{"formula": "In2PaBr6", "sg": "P21/c", "xc": "ML-r²SCAN+rVV10", "remark": "without LO-TO splitting", "highest optical phonon frequency at Γ [1/cm]": 195}
{"formula": "Bi2NiO5", "sg": "C2/c", "xc": "ML-r²SCANh", "remark": "without LO-TO splitting", "highest optical phonon frequency at Γ [1/cm]": 592}
{"formula": "Cs8CaN20O4", "sg": "Cc", "xc": "ML-r²SCAN", "remark": "without LO-TO splitting", "highest optical phonon frequency at Γ [1/cm]": 2131}
{"formula": "C16H14N2O3", "sg": "P-1", "xc": "ML-r²SCAN+U", "remark": "without LO-TO splitting", "highest optical phonon frequency at Γ [1/cm]": 3151}
{"formula": "Ba2LaBiO6", "sg": "C2/m", "xc": "ML-r²SCANh", "remark": "without LO-TO splitting", "highest optical phonon frequency at Γ [1/cm]": 662}
{"formula": "SrThTeO6", "sg": "P-31c", "xc": "ML-r²SCAN", "remark": "without LO-TO splitting", "highest optical phonon frequency at Γ [1/cm]": 704}
{"formula": "Ba3Ag3InTe6", "sg": "Cmc21", "xc": "ML-r²SCANh", "remark": "without LO-TO splitting", "highest optical phonon frequency at Γ [1/cm]": 173}
{"formula": "LaCr3(GaO3)4", "sg": "R32", "xc": "ML-r²SCAN+U", "remark": "without LO-TO splitting", "highest optical phonon frequency at Γ [1/cm]": 728}